At the ML-r2SCAN+U level, CoMn4O5 in P63mc shows an energy of the lowest non-ferromagnetic order relative to the ferromagnetic state of -152 meV per magnetic atom.
At the ML-r²SCAN level, Rb2NiCl5 in P4/mmm, no. 123 shows an energy of the lowest non-ferromagnetic order relative to the ferromagnetic state of -15 meV per magnetic atom.
At the ML-r2SCAN+rVV10 level, Cs4Ta2Ni3Mg2As7 in P1, no. 1 shows an energy of the lowest non-ferromagnetic order relative to the ferromagnetic state of -3 meV per magnetic atom.
According to ML-r²SCAN, CeAg2O3 in C2/m, no. 12 has an energy of the lowest non-ferromagnetic order relative to the ferromagnetic state of -3 meV per magnetic atom.